ML-r2SCAN+rVV10 gives ZrO2-HfO2-La2O3 glass (molar ratio 71.7:19.6:8.7) (remark: a learned potential made the glass) a mass density of 6.33 g/cm³.

ML-r2SCAN+rVV10 predicts that ZrO2-SiO2-Al2O3-HfO2 glass (molar ratio 72:16.9:5.8:5.3) (remark: a learned potential made the glass) has a mass density of 5.01 g/cm³.

ML-r2SCAN+rVV10 gives Te79Al21 glass (remark: a learned potential made the glass) a mass density of 5.16 g/cm³.

ML-r2SCAN+rVV10 predicts that Te45Ge37As18 glass (remark: a learned potential made the glass) has a mass density of 5.32 g/cm³.

ML-r2SCAN meta-GGA gives amorphous Fe70Sn15Co6W9 (remark: a learned potential made the glass) a mass density of 9.17 g/cm³.

ML-r2SCAN+rVV10 gives SiO2-B2O3 glass (molar ratio 89.5:10.5) (remark: a learned potential made the glass) a mass density of 2.13 g/cm³.

ML-r2SCAN meta-GGA gives non-crystalline Ni60Zr20Ti11Nb9 (remark: a learned potential made the glass) a mass density of 7.89 g/cm³.

ML-r2SCAN+rVV10 gives Ga2O3/In2O3-doped B2O3 glass (17 mol% Ga2O3 and 7 mol% In2O3) (remark: a learned potential made the glass) a mass density of 2.79 g/cm³.